Estimates from a network trained on simulations for real and hypothetical materials

Calculations on the (Ni_Fe + Fe_Ni) defect complex in orthorhombic FeRe4Ni2Rh6 [Imm2] (charge: 0) with ML-r²SCAN yield an antisite pair formation energy (nearby sites) of -0.2 eV. With ML-r²SCAN, we obtain for monoclinic Na2Cl3F6 [C2/c] an average electron effective mass of 9 m0.